Estimates from a network trained on simulations for possibly hypothetical materials (not calculations).

* La2OC2N4 (C2/c, no. 15), (20-1)-oriented surface: ML-DFT (r2SCAN) predicted energy gap at the surface 3.65 eV
* B3ScO6 (R-3), (01-12) surface: ML-DFT (r2SCAN) predicted energy gap at the surface 4.62 eV
* TiCaO3 (Pnma, no. 62), (001)-oriented surface: ML-DFT (r2SCAN) predicted energy gap at the surface 2.78 eV
* Li6CaF12 (R-3m, no. 166), (01-15)-oriented surface: ML-DFT (r2SCAN) predicted energy gap at the surface 1.41 eV
* Pt3AgTiAc4C3O16 (P1, no. 1), (10-1)-oriented surface: ML-DFT (r2SCAN) predicted energy gap at the surface 0.59 eV
* Cs6Er2Te3O3 (Ibam), (021) surface: ML-r²SCAN+rVV10 (remark: 4f levels left out) predicted energy gap at the surface 1.58 eV
* Ag2S5 (Cc, no. 9), (010)-oriented surface: ML-r²SCAN+rVV10 predicted energy gap at the surface 1.26 eV
* Sr3GaSb3 (Cmce), (001) surface: ML-r²SCAN+rVV10 predicted energy gap at the surface 0.38 eV
* Na4Ca4U2Se9S3 (C2/m), (20-1) surface: ML-r²SCAN+rVV10 predicted energy gap at the surface 0.75 eV
* AlAsO4 (I41/a), (001) surface: ML-DFT (r2SCAN) predicted energy gap at the surface 3.82 eV
* ZrTa2TiV2O14 (C2/c), (110) surface: ML-r²SCAN+U predicted energy gap at the surface 2.08 eV
* BaTa2O11P2 (R-3m, no. 166), (0001)-oriented surface: ML-DFT (r2SCAN) predicted energy gap at the surface 3.40 eV
* WSb2O6 (P31m, no. 157), (11-20)-oriented surface: ML-DFT (r2SCAN) predicted energy gap at the surface 2.20 eV
* CdFe2As2O10H2 (C2/m, no. 12), (20-1)-oriented surface: ML-r²SCAN+U predicted energy gap at the surface 2.09 eV
* K5H3F2 (C2/m, no. 12), (110)-oriented surface: ML-DFT (r2SCAN) predicted energy gap at the surface 3.40 eV
* BaNi2FeP3O12 (Imma, no. 74), (110)-oriented surface: ML-r²SCAN+U predicted energy gap at the surface 1.25 eV